Ga3Al gate electrode on amorphous HfSiO4
functional: ML-r²SCAN
remark: a learned potential made the glass
W_sep (unrelaxed): 0.75 J/m^2

monolayer WS2 on CuZn(110)
functional: ML-r²SCAN+rVV10
Wad (unrelaxed): 0.53 J/m^2